Task: estimate the ML-r2SCAN+U result for LaB3O6 [C2/c].
Answer: bulk elastic modulus 127 GPa

Q: What does ML-r2SCAN+rVV10 give for Sr<sub>2</sub>LaInTe<sub>5</sub> [Cmc2<sub>1</sub>]?
A: The bulk elastic modulus is 33.5 GPa.

Q: What does ML-r²SCAN give for Y<sub>2</sub>SiO<sub>5</sub> [Pnma]?
A: The bulk elastic modulus is 155 GPa.

Task: estimate the ML-r²SCAN result for Ag<sub>2</sub>ZnIn<sub>2</sub>S<sub>5</sub> [Cm].
Answer: bulk elastic modulus 62 GPa

Q: What does ML-r²SCAN give for Mg<sub>5</sub>Si [Cmcm]?
A: The bulk elastic modulus is 46.6 GPa.

Task: estimate the ML-r²SCAN result for La<sub>3</sub>Pt<sub>3</sub>Sb<sub>4</sub> [I-43d].
Answer: bulk elastic modulus 92 GPa

Q: What does ML-r²SCAN give for HfCo<sub>6</sub>Si<sub>6</sub> [Amm2]?
A: The bulk elastic modulus is 218 GPa.

Q: What does ML-r2SCAN+rVV10 give for TiHfSb [I4/mmm]?
A: The bulk elastic modulus is 126 GPa.

Task: estimate the ML-r2SCAN+rVV10 result for NiRhTe<sub>4</sub> [P2/m].
Answer: bulk elastic modulus 55 GPa

Q: What does ML-r²SCAN give for Pu<sub>2</sub>Sn<sub>12</sub>Se<sub>12</sub>S<sub>7</sub> [F-43m]?
A: The bulk elastic modulus is 37.6 GPa.

Task: estimate the ML-r²SCAN result for ScZrGa<sub>6</sub> [P4/mmm].
Answer: bulk elastic modulus 93 GPa

Task: estimate the ML-PBEsol result for HfZnAlGe [Pmmm].
Answer: bulk elastic modulus 115 GPa

Task: estimate the ML-r2SCAN+rVV10 result for CuInAs2O4BrF [P-1, #2].
Answer: bulk elastic modulus 26.4 GPa

Q: What does ML-PBEsol give for Y16RhAl15O48 [R-3m]?
A: The bulk elastic modulus is 199 GPa.

Q: What does ML-r²SCAN give for La<sub>3</sub>Ga<sub>2</sub>Au [P4/mmm]?
A: The bulk elastic modulus is 60 GPa.

Q: What does ML-r²SCAN give for Nb<sub>6</sub>RuIr [Pm-3]?
A: The bulk elastic modulus is 227 GPa.